Estimated by a model fitted to DFT

* 4H-SiC, Mg-on-Si substitution and substitutional Sb on the C site on neighbouring sites: ML-predicted HSE06 (remark: shallow levels aren't counted) E(0/-1) − E_VBM 1.53 eV